Surrogate-model predictions

- zinc-blende GaP (F-43m), interstitial Be next to interstitial Fe: ML-estimated HSE06 (remark: shallow levels aren't counted) transition level above valence band (+2/+1) 1.07 eV
- hafnon (HfSiO<sub>4</sub>), Ge on the Hf site adjacent to Ti on the Si site: ML-estimated HSE06 binding energy (positive if they attract) (Ge_Hf(-2) + Ti_Si(0) → Ge_Hf–Ti_Si(-2)) 0.64 eV
- α-Al<sub>2</sub>O<sub>3</sub>, interstitial Cu adjacent to interstitial K: ML-estimated HSE06 (remark: shallow levels aren't counted) transition level above valence band (0/-2) 8.01 eV
- 2H-MoS<sub>2</sub>, B on the Mo site adjacent to interstitial H: ML-predicted HSE06 binding energy (positive if they attract) (between neutral defects) 2.19 eV